A fitted model's guesses for possibly hypothetical materials (not calculations):

## Fm-3m SrO(100) on I4₁/amd HfSiO₄(101)
ML-r²SCAN+rVV10 with HSE06 band edges results
valence band offset ΔEv (positive if lower in HfSiO₄): 0.83 eV